We used a machine-learned model to estimate what the named method would give for every value below; these are not calculations or measurements. Some random noise has been added.

In this work, the interfacial work of separation for an interface holding H at a dose of 4.9e14 cm^-2 between RuAl(110) and CrB-type TaB(111) (remark: not checked against measurements) at the estimated r2SCAN level is 3.4 J/m².
For the nearest-neighbour configuration of an extra Nb atom between lattice sites and the Cr interstitial in silicon (remark: all defects neutral), the defect-pair binding energy expected from estimated HSE06 is 1.00 eV.
For an extra Zr atom between lattice sites and interstitial Pd in adjacent positions in the SiGe lattice, the complex binding energy (sum of the two neutral formation energies minus that of the neutral pair) at the estimated HSE06 level of theory is 1.2 eV.
With exchange and correlation described by estimated r2SCAN+rVV10, the work of separation after relaxation for TaC(001) (rock salt structure) coated with Sn(100), with 0.92 ML of P at the boundary (remark: this method has passed no lab check, and failed one on pairs that react) is 0.7 J/m2.
The estimated HSE06 number for the incremental binding energy (separate cluster and interstitial minus the combined complex, all neutral) of a cluster of two B substituted next to a vacancy in Ge (Fd-3m) with a single vanadium interstitial attached is 4.4 eV.
The value we adopt for the estimated HSE06 interstitial detachment energy (cost of moving the added interstitial far from the cluster, all species neutral) of silicon containing the Nb interstitial attached to a vacant site bordered by one Se in substitutional positions is 2.9 eV.
Modelling an interstitial vanadium atom paired with substitutional H on the O site at nearest-neighbour distance in LaAlO3 (remark: all defects neutral) with estimated HSE06, one finds that the defect-defect binding energy is 2.32 eV.
The estimated HSE06 pair dissociation energy (energy needed to split the neutral pair into isolated neutral defects) for Cd at a site normally held by Ge immediately neighbouring Na on the Si sublattice in SiGe (F-43m) is 1.6 eV.
The neutral complex binding energy that estimated HSE06 assigns to a complex of Pd occupying one Ga site and one La atom in place of a host Ga atom at nearest-neighbour separation in Ga2O3 (C2/m) is about 0.4 eV.
In the case of an extra Pd atom between lattice sites at the plane of contact between Hf5Si3 and Ge(001) (remark: an idealized interface), the best-site segregation energy (interface minus semiconductor interior) from estimated r2SCAN is -2.3 eV.
Estimated complex binding energy (sum of the two neutral formation energies minus that of the neutral pair) for the 1NN complex of Bi substituting for Si with an extra Na atom between lattice sites in 3C-SiC (estimated HSE06): about 0.8 eV.
The stepwise interstitial binding energy obtained with estimated HSE06 for an interstitial Na atom attached to a monovacancy with two Bi substituted in its first shell in silicon (remark: all defects neutral) is 1.6 eV.
In the case of the nearest-neighbour configuration of an extra Ru atom between lattice sites and one Cu atom in place of a host Sc atom in Sc2O3 (Ia-3), the pairing energy (isolated neutral defects minus neutral pair, positive if bound) from estimated HSE06 is 4.7 eV.
The estimated r2SCAN number for the relaxed separation energy per unit area of In(101) bonded to B-ended TaB2(0001) (aluminium diboride structure) with N impurities at 1.1e15 cm⁻² in between (remark: not checked against measurements) is about 0.4 J/m².
Estimated HSE06 puts the pair binding energy (energy of the isolated neutral defects minus that of the neutral pair) for substitutional Hf and an extra Hf atom between lattice sites in adjacent positions in the silicon lattice at 1.2 eV.
For a system consisting of a single Cl interstitial and substitutional Mn on the Sn site side by side in rutile SnO2, the estimated HSE06 neutral binding energy (referenced to the two isolated neutral defects, positive if pairing is favoured) is 1.93 eV.
Estimated r2SCAN+rVV10 puts the relaxed separation work for the Pd(111)-on-spinel-type MgAl2O4(001) interface carrying S at 1/3 monolayer coverage (remark: this method failed a lab check: a work of adhesion's change between two substrates) at 0.45 J/m².
If you need the binding energy for C occupying one N site next to the Ba-on-B substitution in bulk hexagonal BN (remark: all defects neutral), estimated HSE06 gives about 0.7 eV.
